* Ge0.28125Si0.71875–Si heterointerface on Ge(110): ML-HSE06 with spin–orbit coupling (remark: this method failed a lab check) Ec(Si) - Ec(Si0.71875Ge0.28125) -0.2 eV